Machine-learning estimates, not calculations

fcc Pt, vacancy-mediated Te diffusion on the Pt sublattice by estimated r²SCAN → migration barrier 1.42 eV
monoclinic ZrO2, interstitial C (C(i)) diffusion, q=0 by surrogate r²SCAN → migration barrier 2.12 eV